Fr2ReBrCl5 (C2/m) by ML-r²SCAN+rVV10 -> hole mass 6.0 m_e
KTiY2O8 (P321) by ML-r²SCAN+U -> hole mass 6.2 m_e
InAsS4 (Pmn21, orthorhombic) by ML-r²SCAN+rVV10, averaged at 300 K -> mean hole mass 1.28 mₑ
KWF7 (P213) by ML-r2SCAN -> hole mass 34 m_e
C5H15Cl2NPMo (P-1, triclinic) by ML-r²SCAN+rVV10 -> hole mass 23.3 m_e
LaCoO3 (lanthanum cobalt oxide) (R3c, rhombohedral) by ML-r²SCAN+U -> hole mass 2.76 m_e
Ag2HgSI2 (Cm, monoclinic) by ML-r²SCAN+rVV10 -> hole mass 1.22 m_e
Rb2HPO3 (Pnma, orthorhombic) by ML-r2SCAN -> hole mass 6.5 m_e
BeGeB2P2O10 (P-1, triclinic) by ML-r²SCAN+rVV10 -> hole mass 3.3 m_e
LaTiSbS6 (P-1, triclinic) by ML-r²SCAN+rVV10 -> hole mass 1.26 m_e
Li5AsSe4Cl2 (Amm2) by ML-r²SCAN+rVV10 -> hole mass 1.15 m_e
K4TlVMo2O12 (P-3, trigonal) by ML-r2SCAN -> hole mass 11.7 m_e
malayaite (CaSnSiO5) by ML-r2SCAN -> hole mass 3.17 m_e
C11H14ClN3O (C222, orthorhombic) by ML-r²SCAN+rVV10 -> hole mass 8.0 m_e
RbSc3Se5 (rubidium scandium selenide) (Pnma, orthorhombic) by ML-r²SCAN+rVV10 -> hole mass 0.72 m_e
InBi3(BO3)4 (I41/a, tetragonal) by ML-r²SCAN+rVV10, averaged at 300 K -> mean hole mass 2.53 mₑ